Surrogate-model predictions

1. α-quartz SiO2 in P3221, single N atom replacing O and Nb occupying one Si site on neighbouring sites: estimated HSE06 (remark: shallow levels aren't counted) transition level below conduction band (+2/+1) 7.73 eV
2. monoclinic HfO2, 1NN complex of an interstitial Cu atom with the Cd_Hf substitutional defect: ML-estimated HSE06 binding energy, neutral complex from neutral partners 6.76 eV
3. wurtzite ZnO, interstitially diffusing N carrying total charge +3: ML-r2SCAN migration barrier 1.46 eV
4. β-Ga2O3, As_Ga–V_Ga pair, q = -3: surrogate r2SCAN activation energy for migration 2.67 eV
5. bixbyite Y2O3, Ge in place of one Y atom paired with Te replacing an O atom: surrogate HSE06 binding energy (positive if they attract) (Ge_Y(+1) + Te_O(+4) → Ge_Y–Te_O(+5)) 0.68 eV
6. ZnTe, interstitial P [+1], zinc-blende: surrogate r2SCAN migration barrier 0.53 eV
7. wurtzite GaN in P63mc, W at a site normally held by Ga and one Li atom in place of a host Ga atom side by side: ML-estimated HSE06 (remark: shallow levels aren't counted) 0/-1 level, VBM-referenced 2.8 eV
8. Al2O3 in C2/m, interstitial As diffusion, θ-phase, charge +3: surrogate r2SCAN diffusion barrier 1.23 eV
9. bulk 2H-WSe2, Mg substituting for W as a nearest neighbour of F substituting for Se: ML-HSE06 binding energy of the pair in charge state +1 1.56 eV
10. wurtzite BeO in P63mc, Li on Be's site next to S on O's site: ML-estimated HSE06 (remark: shallow levels aren't counted) ε(+2/+1) referenced to the valence band edge 0.65 eV
11. zinc-blende CdTe, 0 state of S interstitial: ML-r2SCAN migration barrier 0.54 eV
12. α-quartz GeO2 in P3121, Hf on Ge's site next to Ti on Ge's site: ML-HSE06 E_B (neutral) 0.05 eV
13. diamond cubic Si in Fd-3m, complex of Zn on the Si site and an extra, interstitial Be atom: estimated HSE06 binding energy (positive if they attract) (Fermi level at mid-gap) 2.15 eV
14. Hf0.5Zr0.5O2 in hafnia's polar orthorhombic form, with Hf and Zr in alternate (001) planes, Y_Zr substitutional defect immediately neighbouring Sb on the Hf sublattice: estimated HSE06 binding energy for E_F pinned at the host's own trapped hole's level 0.05 eV
15. zinc-blende GaAs, Cd_Ga-Sc_Ga complex: estimated HSE06 binding energy (positive if they attract) (Cd_Ga(-1) + Sc_Ga(0) → Cd_Ga–Sc_Ga(-1)) 0.01 eV
16. 4H-SiC, nearest-neighbour configuration of the O-on-C substitution and the Sc_Si substitutional defect: ML-estimated HSE06 (remark: shallow levels aren't counted) ε(0/-1) − E_V 2.76 eV
17. cubic GaP, first-neighbour pair formed by the Mn_i defect and Si at a site normally held by P: ML-estimated HSE06 complex binding energy, Si_P(-1) + Mn_i(+1) → Si_P–Mn_i(0) 0.77 eV
18. w-AlN, Zr at a site normally held by Al immediately neighbouring one P atom in place of a host Al atom: ML-predicted HSE06 charge-conserving binding energy for P_Al(-2) + Zr_Al(0) → P_Al–Zr_Al(-2) 1.55 eV
19. TiC in Fm-3m, Ca_C with a neighbouring V_C, rock-salt: ML-predicted r2SCAN long-range migration barrier 4.92 eV
20. cubic Sc2O3, complex of Nb in place of one Sc atom and an O vacancy: estimated HSE06 binding energy in the neutral charge state 0.67 eV
21. rutile TiO2 in P42/mnm, Fe on Ti's site next to N on O's site: ML-HSE06 binding energy (positive if they attract) (between neutral defects) 0.8 eV
22. monoclinic ZrO2, In on Zr's site next to interstitial K: surrogate HSE06 binding energy (positive if they attract) (between neutral defects) 5.05 eV
23. rhombohedral LaAlO3, complex of a single N atom replacing O and an extra Be atom between lattice sites at nearest-neighbour separation: surrogate HSE06 (remark: shallow levels aren't counted) +2/+1 level, VBM-referenced 1.1 eV
24. BAs in F-43m, diffusing Mn interstitials [+2], zinc-blende: ML-r2SCAN migration enthalpy 1.97 eV